We used a machine-learned model to estimate what the named method would give for every value below; these are not calculations or measurements. Some random noise has been added.

With ML-estimated HSE06, the attachment energy (one extra neutral interstitial joining a neutral cluster, positive if bound) for the Ag interstitial bound to the Sn2V complex in Ge is 2.6 eV.
At the ML-estimated HSE06 level, the incremental interstitial binding energy for Ta at an interstitial site held at a dopant-vacancy complex of composition In2V in silicon (remark: all defects neutral) is 1.9 eV.
The short answer is that the ML-estimated HSE06 defect-defect binding energy for one Bi atom in place of a host Ge atom immediately neighbouring an interstitial Na atom in SiGe (F-43m) (remark: all defects neutral) is about 0.2 eV.
When a single In atom replacing Ge adjacent to Mn at a site normally held by Si in SiGe, ordered as zinc blende (the real alloy is random) is treated with ML-estimated HSE06, the association energy (energy released on pairing, with all species neutral) is 0.3 eV.
For the first-neighbour pair formed by the Ti-on-Si substitution and a substitutional Bi atom in silicon (remark: all defects neutral), the binding energy at the ML-estimated HSE06 level of theory is 1.7 eV.
With the ML-estimated HSE06 functional, the neutral-pair binding energy for a single Re atom replacing Ge paired with one F atom in place of a host Ge atom at nearest-neighbour distance in SiGe, ordered as zinc blende (the real alloy is random) works out to about 1.0 eV.
The pairing energy (isolated neutral defects minus neutral pair, positive if bound) obtained with ML-estimated HSE06 for vanadium occupying one Si site adjacent to an interstitial Zn atom in SiGe (F-43m) is 3.3 eV.
Entry for Pd on the Si sublattice paired with one Sb atom in place of a host Ge atom at nearest-neighbour distance in SiGe: ML-estimated HSE06 binding energy (separated minus paired, all defects neutral) = about 1.70 eV.
If ML-estimated HSE06 is used for H at an interstitial site bound to a vacancy whose nearest neighbours include two N in silicon, the resulting neutral-interstitial binding energy is about 2.60 eV.
